Formula; Space group; System; Theory; Remark; Result
O9Se2Te; P2_1/c; neutral v_O, O-rich; ML-r2SCAN+rVV10; -; E_form 0.75 eV
B2O6PuYb; R-3; -; ML-r²SCAN; -; B0 129 GPa
Ag7Au5Pt3Sr3Zr; R-3m; -; ML-r²SCAN; -; formation enthalpy -0.44 eV/atom
Cr3MnPd3PtSb24; R3; -; ML-r²SCAN; -; plasma frequency 1.90 eV
Ni2O6RuTa; Pc; -; ML-HSE06; -; estimated band gap Eg 1.95 eV
BeO10V5; P1; -; ML-r2SCAN+U and HSE06; -; ε∞ 6.51
Ta2O5; Ccce; (001) surface; ML-RPBE; -; energy of hydrogen adsorption with the revised Perdew–Burke–Ernzerhof (RPBE) functional 0.80 eV
AuLu/amorphous SiO2 interface; -; -; ML-r²SCAN; "a learned potential made the glass; this method failed a lab check"; effective work function (EWF) 3.45 eV
ZrTa5N3; C2/m; -; ML-r²SCAN; -; plasma frequency 3.87 eV
AsGe3Te6; P2_1/m; -; ML-r²SCAN; -; estimated band gap Eg 0.00 eV
Mg2Sn2Zn3; Immm; -; ML-r²SCAN; -; plasma frequency 6.80 eV
Sc2Se5O13; P-1; (10-1) surface; ML-r2SCAN+rVV10; -; ionization energy 6.64 eV
melt-quenched amorphous Si0.78Al0.22O1.375N0.344; -; -; ML-r²SCAN; a learned potential made the glass; ΔE_form -2.50 eV/atom
TiW(110) [bcc (110)] on GdAlO3(001); -; -; ML-r2SCAN+rVV10 with HSE06 band edges; "this method failed a lab check; 4f levels left out"; n-type SBH 2.49 eV
amorphous P2Ti2O9 in contact with 4H-SiC; -; -; ML-r2SCAN with hybrid band edges; "a learned potential made the glass; this method failed a lab check"; conduction band offset (barrier for electrons) 0.88 eV
CaGa2Hf5Zr4 (051); Immm; -; ML-r²SCAN; -; WF 3.48 eV
amorphous Nb64H25N11 at 2.312 g/cm³; -; -; ML-r²SCAN; a learned potential made the glass; DC dielectric constant 16.9
monolayer PtTe2 on CuZn(110); -; -; ML-r2SCAN+rVV10 with HSE06 band edges; this method failed a lab check; n-type SBH 0.75 eV
magnesium metavanadate (201); C2/m; -; ML-r²SCAN; -; ionization energy 8.66 eV
InSbTe (100); P2_1/c; from the bulk band edges; ML-r²SCAN; -; ionization energy 5.11 eV
Ba3Pd2; R-3; -; ML-r²SCAN; -; shear modulus 9.8 GPa
Ca2MnO3; Pnma; -; ML-HSE06; -; ε∞ 3.73
Ba3F5I; P4/nmm; neutral v_F, F-rich; ML-r²SCAN; -; E_form 6.86 eV
Ta2C on AlSb(001); -; -; ML-r²SCAN; -; interface energy 1.53 J m-2
Bi2O9P2Sr; Cmc2_1; Bi_P, in the growth that favours it most; ML-r2SCAN with HSE06 band edges; further charges may be stable; defect formation energy at mid-gap 1.63 eV
SiS2(010)/KAs(010) heterostructure; -; -; ML-r2SCAN+rVV10 with HSE06 band edges; -; ΔEv (film relative to the substrate) -3.43 eV
Co5GaRh2; Pbam; -; ML-r²SCAN; -; B0 201 GPa
K3O6TlW2; P-3; -; ML-r²SCAN; -; estimated band gap Eg 1.72 eV
monolayer ZrSe2 supported on Ta2Se; -; -; ML-r2SCAN+rVV10 with HSE06 band edges; this method failed a lab check; n-type SBH 0.21 eV
Ba4Cu7GdS12Sc2; P1; -; ML-r²SCAN; -; hole effective mass mh* 1.54 mₑ
melt-quenched amorphous Si0.5La0.38B0.12O0.821N0.619; -; -; ML-r2SCAN+rVV10; a learned potential made the glass; density (d) 4.44 g/cc
Nb6AlGa; Pm-3; (111) surface; ML-PBEsol; -; specific surface energy 2.21 J m-2